ML estimates for known or invented materials (not simulated directly):

Task: estimate the ML-r2SCAN+rVV10 result for rhombohedral PmHCl (R3̄m, No. 166) (remark: probably metallic, and in good metals electrons carry most of the heat).
Answer: minimum phonon thermal conductivity 0.57 W/m·K

Task: estimate the ML-r2SCAN meta-GGA result for Pd9Cu2Ga (P4/mmm) (remark: probably metallic, and in good metals electrons carry most of the heat).
Answer: minimum phonon thermal conductivity 0.81 W/m·K

Q: What does ML-r2SCAN meta-GGA give for tetragonal calcium copper silicide Ca₄CuSi₃ (P4/mmm, No. 123) (remark: probably metallic, and in good metals electrons carry most of the heat)?
A: The minimum phonon thermal conductivity is 0.9 W/m·K.

Q: What does ML-r2SCAN meta-GGA give for monoclinic Ca₃Mg₄Zn₂ intermetallic (C2/m, No. 12) (remark: probably metallic, and in good metals electrons carry most of the heat)?
A: The minimum phonon thermal conductivity is 0.61 W/m·K.

Task: estimate the ML-r2SCAN meta-GGA result for orthorhombic La₂CoPtPd₄ intermetallic (Amm2, No. 38) (remark: probably metallic, and in good metals electrons carry most of the heat).
Answer: minimum phonon thermal conductivity 0.59 W/m·K

Task: estimate the ML-r2SCAN meta-GGA result for monoclinic Ba₃SrAg₂ intermetallic (C2/m, No. 12) (remark: probably metallic, and in good metals electrons carry most of the heat).
Answer: minimum phonon thermal conductivity 0.21 W/m·K

Q: What does ML-r2SCAN+rVV10 give for monoclinic bismuth indium aluminum telluride BiIn₂AlTe₆ (C2/c, No. 15)?
A: The minimum phonon thermal conductivity is 0.23 W/m·K.

Task: estimate the ML-r2SCAN meta-GGA result for Ca3Pd2In (Cmmm) (remark: probably metallic, and in good metals electrons carry most of the heat).
Answer: minimum phonon thermal conductivity 0.52 W/m·K

Q: What does ML-r2SCAN meta-GGA give for Ca2Ir3PtAl4 (P-4m2) (remark: probably metallic, and in good metals electrons carry most of the heat)?
A: The minimum phonon thermal conductivity is 0.73 W/m·K.

Q: What does ML-r2SCAN meta-GGA give for DyCuIn (P-62m) (remark: probably metallic, and in good metals electrons carry most of the heat)?
A: The minimum phonon thermal conductivity is 0.62 W/m·K.

Task: estimate the ML-r2SCAN meta-GGA result for orthorhombic Mg₂Zr₄CN (Pmm2, No. 25) (remark: probably metallic, and in good metals electrons carry most of the heat).
Answer: minimum phonon thermal conductivity 1.0 W/m·K

Task: estimate the ML-r2SCAN meta-GGA result for YAl3 (R-3m) (remark: probably metallic, and in good metals electrons carry most of the heat).
Answer: minimum phonon thermal conductivity 1.1 W/m·K

Q: What does ML-r2SCAN+U give for rhombohedral europium titanium oxide Eu₂Ti₂O₇ (R3̄m, No. 166)?
A: The minimum phonon thermal conductivity is 1.6 W/m·K.

Task: estimate the ML-r2SCAN meta-GGA result for Rb3Sb7O9S3 (P63).
Answer: minimum phonon thermal conductivity 0.44 W/m·K

Q: What does ML-r2SCAN meta-GGA give for monoclinic Tm₂ZnCu₃Sb₂O₁₂ (P2₁/c, No. 14)?
A: The minimum phonon thermal conductivity is 1.4 W/m·K.

Q: What does ML-r2SCAN meta-GGA give for tetragonal nickel americium nitride NiAm₂N₂ (I4/mmm, No. 139) (remark: probably metallic, and in good metals electrons carry most of the heat)?
A: The minimum phonon thermal conductivity is 0.78 W/m·K.

Task: estimate the ML-r2SCAN meta-GGA result for Zr8Ag2In (C2/m) (remark: probably metallic, and in good metals electrons carry most of the heat).
Answer: minimum phonon thermal conductivity 0.62 W/m·K

Task: estimate the ML-r2SCAN+U result for monoclinic Cs₂Na₂UAsF₁₀ (P2/c, No. 13).
Answer: minimum phonon thermal conductivity 0.53 W/m·K

Task: estimate the ML-r2SCAN meta-GGA result for tetragonal Fe₃Co₂Cu₇Ni₅Pt₄ (P4/mbm, No. 127) (remark: probably metallic, and in good metals electrons carry most of the heat).
Answer: minimum phonon thermal conductivity 1.1 W/m·K

Task: estimate the ML-r2SCAN meta-GGA result for rhombohedral As₃PN₄O₄ (R32, No. 155).
Answer: minimum phonon thermal conductivity 0.65 W/m·K

Q: What does ML-r2SCAN meta-GGA give for tetragonal AlMnIrIn intermetallic (P4mm, No. 99) (remark: probably metallic, and in good metals electrons carry most of the heat)?
A: The minimum phonon thermal conductivity is 0.8 W/m·K.

Task: estimate the ML-r2SCAN meta-GGA result for MnRhGe4 (I4/mcm) (remark: probably metallic, and in good metals electrons carry most of the heat).
Answer: minimum phonon thermal conductivity 0.9 W/m·K

Task: estimate the ML-r2SCAN meta-GGA result for tetragonal Cr₂Cd₉Sn intermetallic (P4/mmm, No. 123) (remark: probably metallic, and in good metals electrons carry most of the heat).
Answer: minimum phonon thermal conductivity 0.48 W/m·K

Task: estimate the ML-r2SCAN meta-GGA result for cubic Mg₈GaZn₂ intermetallic (Im3̄m, No. 229) (remark: probably metallic, and in good metals electrons carry most of the heat).
Answer: minimum phonon thermal conductivity 0.76 W/m·K

Q: What does ML-r2SCAN meta-GGA give for orthorhombic LaAuIn₂ intermetallic (Cmcm, No. 63) (remark: probably metallic, and in good metals electrons carry most of the heat)?
A: The minimum phonon thermal conductivity is 0.46 W/m·K.

Q: What does ML-r2SCAN+rVV10 give for triclinic C₅H₅CoMo₅O₃ (P1̄, No. 2)?
A: The minimum phonon thermal conductivity is 1.4 W/m·K.

Q: What does ML-r2SCAN meta-GGA give for tetragonal Pt₂NiZn intermetallic (P4/mmm, No. 123) (remark: probably metallic, and in good metals electrons carry most of the heat)?
A: The minimum phonon thermal conductivity is 0.9 W/m·K.

Task: estimate the ML-r2SCAN meta-GGA result for monoclinic copper lithium fluoride CuLiF₄ (P2₁/c, No. 14).
Answer: minimum phonon thermal conductivity 1.2 W/m·K

Q: What does ML-r2SCAN meta-GGA give for CaBiO3 (C2/c)?
A: The minimum phonon thermal conductivity is 1.0 W/m·K.

Q: What does ML-r2SCAN meta-GGA give for monoclinic AgPdO(SbO₄) (C2/c, No. 15) (remark: probably metallic, and in good metals electrons carry most of the heat)?
A: The minimum phonon thermal conductivity is 1.0 W/m·K.

Task: estimate the ML-r2SCAN meta-GGA result for orthorhombic TbPdNb intermetallic (Pnma, No. 62) (remark: probably metallic, and in good metals electrons carry most of the heat).
Answer: minimum phonon thermal conductivity 0.60 W/m·K

Task: estimate the ML-r2SCAN meta-GGA result for cubic U₂AlV₁₂B₂Au₂ (Pm3̄, No. 200) (remark: probably metallic, and in good metals electrons carry most of the heat).
Answer: minimum phonon thermal conductivity 1.1 W/m·K